Estimates, from a fitted model

Columns: ML-estimated formation enthalpy [eV/atom]; ML-estimated H_V [HV]; ML-estimated total thermal conductivity [W/(m K)]
Ce2Si5O14, -3.27 1000 5.3
CsORb, -1.21 100 1.03
LiCdO2, -1.49 300 4.81
Cs2NaPrCl6, -2.49 75 0.66
Mn6N4.86O0.54, -0.52 900 14.1
CdGa, -0.01 80 66
TbAlPr4, -0.22 130 3.33
AgBrF2O2, -0.55 100 0.52